According to ML-HSE, CuNiTa4O12 [C2, No. 5] has a magnetisation of 0.030 T.